Within ML-HSE, TlY2O5 in Cmc21 is found to have an optical refractive index of 2.11.
Within ML-HSE, NbMn2ZnO4 in C2 is found to have an optical refractive index of 2.56.
Within ML-HSE, NbAg5SeO9 in P-1 is found to have an optical refractive index of 2.51.
Within ML-HSE06, of the electrons alone, at long wavelengths, RbIO4 in I41/a is found to have an optical refractive index of 1.564.
Ag3MoO3F3 in R3 was studied in ML-r²SCAN, where its optical refractive index equals 2.10.
Within ML-HSE, Bi2GeO5 in Cmc21 is found to have an optical refractive index of 2.14.
Within ML-HSE, ScNiF7 in Cmcm is found to have an optical refractive index of 1.68.
Within ML-r2SCAN, of the electrons alone, at long wavelengths, SrZr15O31 in P1 is found to have an optical refractive index of 2.17.
Within ML-HSE, SrZnB2O5 in C2 is found to have an optical refractive index of 1.662.
SrLaTi2O6 in Pc was studied in ML-HSE, where its optical refractive index equals 2.48.
Within ML-r²SCAN, La6Zn4SeS6O6 in I-43m is found to have an optical refractive index of 2.35.
Within ML-HSE, YCuSe2 in P212121 is found to have an optical refractive index of 2.79.
Bi(SeO3)Cl in Pnma was studied in ML-HSE06, on the structure from r2SCAN+U, of the electrons alone, at long wavelengths, where its optical refractive index equals 1.99.
LaAg2O4 in I41/a was studied in ML-HSE, where its optical refractive index equals 2.53.
NbCoSn half-Heusler was studied in ML-r²SCAN, where its optical refractive index equals 4.72.
Ta2SbO6F in Imma was studied in ML-r²SCAN, where its optical refractive index equals 2.26.
La3O4Cl in Cmcm was studied in ML-r²SCAN, where its optical refractive index equals 1.93.
Within ML-HSE, KCr3S5 in C2/m is found to have an optical refractive index of 2.69.
Within ML-r2SCAN+U and HSE06, Y2Mo2O7 in I41/a is found to have an optical refractive index of 2.33.
Within ML-HSE06, of the electrons alone, at long wavelengths, SrNiBSe3 in P21 is found to have an optical refractive index of 2.53.
Within ML-HSE, K2Co(TeO3)2 in C2/m is found to have an optical refractive index of 1.84.
Ra2CeUNbCrO11 in P-1 was studied in ML-r2SCAN+U and HSE06, where its optical refractive index equals 2.13.
RhSbSe in Pca21 was studied in ML-HSE, where its optical refractive index equals 4.17.
RbLiN2H4S2O6 in P-1 was studied in ML-HSE, where its optical refractive index equals 1.499.